Estimates, from a fitted model

ML-estimated band gap [eV]:
ZnW₀.₄₂Mo₀.₅₈O₄, 3.47
NaInS₀.₉₄Se₁.₀₆, 2.60
GdRhS₃, 1.03
RbYHgSe₃, 2.44
AgGaTe₁.₄S₀.₆, 1.58
Li₆Nd₆Te₃Br₂O₂₀, 4.01
Ba0.15GdGa2.85B4O12, 6.13
Cs₆MgBr₈, 6.07
I₂O₇, 3.11
Sc4BrCl3O4 [P4/nmm], 5.27
Ba2GeSe0.46Te3.54, 1.07
Sr₆CaLaAgSe₉, 2.67
PCl₂.₇Br₀.₃, 4.37
Cd₃O₁₀S₃, 5.10
RbCd(AlO₂)₃, 4.75
Tm0.94Lu0.06VO4, 3.74